ML estimates for possibly hypothetical materials:

With ML-r2SCANh, we obtain for Cu3CsO2 (P-3m1) (remark: without LO-TO splitting) a highest zone-center phonon of 653 cm-1. With ML-r2SCAN, we obtain for Zr2MgN2 (R-3m) (remark: without LO-TO splitting) a highest zone-center phonon of 539 cm-1. Calculations on CoRuAsO6 (P-31c) with ML-r2SCAN+U (remark: without LO-TO splitting) yield a highest zone-center phonon of 705 cm-1. Calculations on Ba2Sr3Cr5Te5O30 (Cc) with ML-r2SCAN (remark: without LO-TO splitting) yield a highest zone-center phonon of 850 cm-1. With ML-r2SCAN+rVV10, we obtain for AgTc3GaBa2P12 (Fm-3m) (remark: without LO-TO splitting) a highest zone-center phonon of 456 cm-1. Calculations on GaF3 (Pm-3m) with ML-r2SCAN+U (remark: without LO-TO splitting) yield a highest zone-center phonon of 609 cm-1. With ML-r2SCAN, we obtain for AlLa2O3N (I4mm) (remark: without LO-TO splitting) a highest zone-center phonon of 679 cm-1. With ML-r2SCAN, we obtain for MoIn2Ba3O9 (Immm) (remark: without LO-TO splitting) a highest zone-center phonon of 817 cm-1. With ML-r2SCAN, we obtain for magnesium orthosilicate (Mg2SiO4) (I4/mmm) (remark: without LO-TO splitting) a highest zone-center phonon of 802 cm-1. With ML-r2SCAN+U, we obtain for Mo4FeMn3O16 (Cmcm) (remark: without LO-TO splitting) a highest zone-center phonon of 954 cm-1. Calculations on C14H14FNO2 (P-1) with ML-r2SCAN (remark: without LO-TO splitting) yield a highest zone-center phonon of 3160 cm-1. With ML-r2SCAN+rVV10, we obtain for Na2SrSe2 (P-3m1) (remark: without LO-TO splitting) a highest zone-center phonon of 196 cm-1. Calculations on LiGe2O6As (Pmn2_1) with ML-PBE0 (remark: without LO-TO splitting) yield a highest zone-center phonon of 960 cm-1. With ML-HSE06, we obtain for K2RbInP2 (Ibam) (remark: without LO-TO splitting) a highest zone-center phonon of 273 cm-1. With ML-r2SCAN, we obtain for ScLaGe2O7 (P2_1/c) (remark: without LO-TO splitting) a highest zone-center phonon of 874 cm-1. With ML-r2SCAN, we obtain for Cs2Zr(IO3)6 (R-3) (remark: without LO-TO splitting) a highest zone-center phonon of 852 cm-1.